Surrogate-model predictions

estimated HSE06 predicts that the P_Al-Li_i pair in alpha-Al2O3 has a binding energy (positive if they attract) (between neutral defects) of 2.99 eV.
ML-predicted HSE06 gives the Li_Hf-Zr_Hf pair in monoclinic HfO2 [P21/c] a charge-conserving binding energy for Li_Hf(-1) + Zr_Hf(0) → Li_Hf–Zr_Hf(-1) of 0.07 eV.
ML-estimated HSE06 gives a Be atom at an interstitial site beside Al on the C site in β-SiC a binding energy (Fermi level at the conduction band's bottom) of 1.69 eV.
ML-predicted HSE06 predicts that a complex of As on the Si site and Na in place of one Si atom in α-quartz SiO2 [P3221] has a binding energy (positive if they attract) (As_Si(+1) + Na_Si(-1) → As_Si–Na_Si(0)) of 2.04 eV.
ML-estimated HSE06 predicts that an extra Cl atom between lattice sites with the Y-on-Si substitution as its nearest neighbour in diamond cubic Si has an energy lowering upon pairing, Y_Si(+1) + Cl_i(+1) → Y_Si–Cl_i(+2) of 0.87 eV.
ML-estimated HSE06 gives the C_F-Na_Ca complex in α-CaF2 a fixed-charge binding energy for C_F(-1) + Na_Ca(-1) → C_F–Na_Ca(-2) of -0.38 eV.
ML-estimated HSE06 predicts that a Cu_i interstitial beside a vacant C site in cubic diamond (C) has a complex binding energy with E_F at the conduction band's bottom of 6.2 eV.
surrogate HSE06 gives Sr at a site normally held by Zr and substitutional Zn on the Zr site side by side in monoclinic ZrO2 a binding energy (Fermi level at mid-gap) of -0.39 eV.
surrogate HSE06 predicts that a Fe_B substitution paired with an extra, interstitial F atom in BN [F-43m] has a binding energy with the Fermi level at mid-gap of 1.03 eV.
estimated HSE06 gives interstitial Mn beside Sb in place of one In atom in bixbyite In2O3 a fixed-charge binding energy (q = +5) of -1.87 eV.
surrogate HSE06 predicts that substitutional F on the S sublattice next to Se in place of one S atom in molybdenite (MoS2) [P63/mmc] has a binding energy, neutral complex from neutral partners of 0.05 eV.
ML-estimated HSE06 gives substitutional Ba on the Ga sublattice next to a Cr atom at an interstitial site in hexagonal GaN a stabilization energy of the pair in Ba_Ga(0) + Cr_i(+2) → Ba_Ga–Cr_i(+2) of 1.58 eV.
ML-predicted HSE06 predicts that the nearest-neighbour pair of an extra Cu atom between lattice sites and the B_Ge substitutional defect in germanium has a Fermi-level-dependent binding energy at mid-gap of 0.39 eV.
ML-estimated HSE06 gives Li on Ga's site next to Mo on Ga's site in ZB GaAs a binding energy when E_F lies at the valence band's top of 0.79 eV.
ML-estimated HSE06 gives F substituting for O paired with a Ga interstitial in beta-Ga2O3 a binding energy associated with F_O(+1) + Ga_i(+1) → F_O–Ga_i(+2) of -0.11 eV.
surrogate HSE06 gives a pair made of a Na atom occupying a Mg lattice site and the vanadium interstitial in MgO a binding energy E_b (neutral defects, isolated defects minus complex) of 5.96 eV.
ML-HSE06 predicts that substitutional Na on the Hf sublattice beside Al at a Hf site in HfSiO4 [I41/amd] has a binding energy of the complex formed via Al_Hf(0) + Na_Hf(-1) → Al_Hf–Na_Hf(-1) of 1.09 eV.
ML-estimated HSE06 predicts that one Si atom in place of a host N atom as a nearest neighbour of Ba occupying one Si site in sinoite (Si2N2O) has an association energy for Ba_Si(+1) + Si_N(+1) → Ba_Si–Si_N(+2) of 4.78 eV.
surrogate HSE06 predicts that a complex of Be substituting for Al and Mo replacing an Al atom in wurtzite AlN [P63mc] has an equilibrium binding energy at the valence band's top of 0.62 eV.